All values below are estimates from a machine-learned model of what the named method would give, not calculations or measurements. Some random noise has been added.

Turning to indium on a host lattice site at the boundary between Si(110) and a film of Hf5Ge3 (remark: an idealized interface), the surrogate r²SCAN interfacial dopant segregation energy amounts to -1.1 eV.
This section concerns the amorphous Nb0.9Ti0.1O2.45/SiGe(100) interface with a single aluminum atom replacing Si (remark: an idealized interface; a learned potential made the glass), whose interfacial segregation energy in surrogate r²SCAN is about -1.04 eV.
The surrogate r2SCAN+rVV10 result for the relaxed interfacial work of separation of an overlayer of Pd(111) on rock salt-structured CaO(110) with 1/2 ML of titanium at the buried interface (remark: this method failed a lab check: a work of adhesion's change between two substrates) is 2.61 J m⁻².
Surrogate HSE neutral-interstitial binding energy for a monovacancy with two B substituted in its first shell in diamond cubic silicon after capturing one titanium atom in an interstitial position: 4.0 eV.
For a system consisting of the zinc-on-Si substitution located at the Si(111)/Ni2B boundary (remark: an idealized interface), the surrogate r²SCAN bulk-to-interface transfer energy (dopant energy at the best interface site minus that in the semiconductor) is -1.6 eV.
The surrogate HSE result for the pairing energy for neutral defects (> 0 is attractive) of the Mo-Ti pair (Mo_Ga–Ti_i) in beta-gallia (#12) is 0.1 eV.
Applied to the Ta_i defect in the interfacial region of Ta5B6/Si(110) (remark: an idealized interface), surrogate r²SCAN gives the dopant segregation energy (positive if the dopant prefers the semiconductor interior to every interface site) as -1.89 eV.
[surrogate r²SCAN] The minimum segregation energy (interface minus semiconductor interior, at the most favourable site) for the VIr3/Si(111) heterointerface hosting the sodium interstitial (remark: an idealized interface) is -2.0 eV.
Property: interface segregation energy; system: W5Si3 (W5Si3 type) on Si(111) with carbon at an interstitial site at the interface (remark: an idealized interface); surrogate r²SCAN value: -2.01 eV.
The surrogate r2SCAN+rVV10 data give the separation energy per unit area (after relaxation, impurity kept on the side that minimizes the energy) for W(110) in contact with molybdenum disilicide-structured MoSi2(101) across an interface containing 13.6 oxygen atoms per square nanometre (remark: this method has passed no lab check, and failed one on pairs that react) as about 1.5 J m⁻².
For a vacancy of Al next to interstitial H in zinc-blende AlAs (F-43m), the complex binding energy (neutral pair from neutral constituents, > 0 is attractive) at the surrogate HSE level of theory is 3.2 eV.
Note on interstitial Li next to interstitial Pt in rutile SnO2 (P42/mnm): association energy (neutral pair from neutral constituents, isolated defects minus complex) with surrogate HSE is 1.0 eV.
In this work, the interfacial segregation energy (energy at the preferred interface site, taking the semiconductor interior as zero) for the titanium interstitial at the interface of Si(100) with an overlayer of Sn (remark: an idealized interface) at the surrogate r²SCAN level is -0.7 eV.
Using surrogate r²SCAN, we find that the segregation energy for a substitutional silicon atom at the buried interface of Zr3Si2-covered Ge(111) (remark: an idealized interface) is -0.18 eV.
Estimated relaxed work of separation (impurity left on the energetically preferred surface) for Co(0001) deposited over boron at a coverage of 1/2 ML on SiO2(0001) (quartz type) (remark: not checked against measurements) (surrogate r²SCAN): 0.09 J m⁻².
Note that the surrogate HSE total association energy (energy released when the vacancy and all dopants come together, all species neutral) for the As2SnV complex in α-Ge is about 3.5 eV.
